# Output of a DFT surrogate for real and hypothetical materials (not calculations)

With ML-r²SCAN, we obtain for orthorhombic Cs2OsP2 (space group Ibam) an absorptive part of the interband relative permittivity at 1.25 eV of 3.49.
Calculations on tetragonal Au5Ir4La (space group P4/mmm) with ML-r²SCAN yield an absorptive part of the interband relative permittivity at 5 eV of 7.27.